# Learned estimates of DFT results (not first-principles results)

With ML-r2SCAN, we obtain for CaO6TeZn2 (R3, #146) a birefringence Δn of 0.036.
Calculations on Mg3Mn6Cr3Bi2Rh (Cm) with ML-r2SCAN yield a DOS(E_F) of 0.397 per eV per atom.